Estimates for ideal, clean interfaces

According to ML-r²SCAN+rVV10, R-3m Bi2Te3(0001) on R-3m RbErS2(10-11) has a work per unit area to separate the interface into two free surfaces of 0.2 J/m^2.
According to ML-r²SCAN+rVV10, P42/nmc ZrO2(101) on P63mc AlN(0001)A has a work per unit area to separate the interface into two free surfaces of 2.9 J/m^2.
According to ML-r²SCAN+rVV10, SmRh (100) with a VN (100) overlayer has a work per unit area to separate the interface into two free surfaces of 2.8 J/m^2.
According to ML-r²SCAN+rVV10, Ta<sub>3</sub>AlC<sub>2</sub> (0001) with a Ta<sub>2</sub>GaC (0001) overlayer has a work per unit area to separate the interface into two free surfaces of 6.7 J/m^2.
At the ML-r²SCAN+rVV10 level, CuAu (101) on an YF<sub>3</sub> (010) (β-YF3 structure) substrate (remark: this method failed a lab check: a work of adhesion's change between two substrates) shows a reversible work per unit area to separate the interface into two free surfaces of 0.4 J/m^2.
At the ML-r²SCAN+rVV10 level, Ti<sub>2</sub>N (111) with an YGe (010) overlayer shows a work per unit area to separate the interface into two free surfaces of 2.9 J/m^2.
At the ML-r²SCAN+rVV10 level, cubic La (111) with a PdSb<sub>2</sub> (110) overlayer shows a work per unit area to separate the interface into two free surfaces of 2.7 J/m^2.
According to ML-r²SCAN+rVV10, PdF<sub>4</sub> (100) with a PdCoO<sub>2</sub> (0001) overlayer (remark: this method failed a lab check: work of separation) has a work per unit area to separate the interface into two free surfaces of 3.8 J/m^2.
According to ML-r²SCAN+rVV10, YB₁₂(100)/Cu₂ZnGeS₄(001) (remark: this method failed a lab check: work of separation) has a work per unit area to separate the interface into two free surfaces of 1.5 J/m^2.
According to ML-r²SCAN+rVV10, HfMo<sub>2</sub> (110) with a Ti<sub>2</sub>GaC (0001) overlayer has a work per unit area to separate the interface into two free surfaces of 4.1 J/m^2.
According to ML-r²SCAN+rVV10, P21/m TaSe3(001) on C2/c Cu6Sn5(100) has a work per unit area to separate the interface into two free surfaces of 0.9 J/m^2.
At the ML-r²SCAN+rVV10 level, Cu (111) with a V (111) overlayer shows a work per unit area to separate the interface into two free surfaces of 3.4 J/m^2.
At the ML-r²SCAN+rVV10 level, TbMg (100) with a MoGe<sub>2</sub> (100) overlayer shows a work per unit area to separate the interface into two free surfaces of 3 J/m^2.
At the ML-r²SCAN+rVV10 level, AgScSe<sub>2</sub> (10-12) with a CoSn (20-21) overlayer (remark: this method failed a lab check: work of separation) shows a work per unit area to separate the interface into two free surfaces of 1.2 J/m^2.
At the ML-r²SCAN+rVV10 level, P63/mcm Ta5N6(0001) on P63/mmc AlTi4N3(0001) shows a work per unit area to separate the interface into two free surfaces of 2.9 J/m^2.
According to ML-r²SCAN+rVV10, Ru (0001) with a Ta (110) overlayer has a work per unit area to separate the interface into two free surfaces of 5.7 J/m^2.
At the ML-r²SCAN+rVV10 level, TaN (11-20) [P-62m] with a body-centered cubic W (100) overlayer shows a work per unit area to separate the interface into two free surfaces of 4.3 J/m^2.
According to ML-r²SCAN+rVV10, KCuO<sub>2</sub> (110) with a Ni (110) overlayer (remark: this method failed a lab check: work of separation) has a work per unit area to separate the interface into two free surfaces of 1.5 J/m^2.
According to ML-r²SCAN+rVV10, FeSn (20-21) with an IrSi (101) overlayer has a work per unit area to separate the interface into two free surfaces of 2.4 J/m^2.
At the ML-r²SCAN+rVV10 level, cubic ZnS (111)A with a PbI<sub>2</sub> (0001) overlayer shows a work per unit area to separate the interface into two free surfaces of 0.2 J/m^2.
According to ML-r²SCAN+rVV10, NbB (111) with a Ta<sub>2</sub>N (11-2-1) overlayer has a work per unit area to separate the interface into two free surfaces of 4.5 J/m^2.
At the ML-r²SCAN+rVV10 level, TmTl (111) with a TiW (111) [bcc (111)] overlayer shows a work per unit area to separate the interface into two free surfaces of 3.1 J/m^2.
At the ML-r²SCAN+rVV10 level, HfB<sub>2</sub> (10-11) with a Ta<sub>2</sub>N (0001) overlayer shows a work per unit area to separate the interface into two free surfaces of 5 J/m^2.
According to ML-r²SCAN+rVV10, P42/mmc PtS(110) on Pmn21 Cu2ZnSiS4(010) has a work per unit area to separate the interface into two free surfaces of 0.7 J/m^2.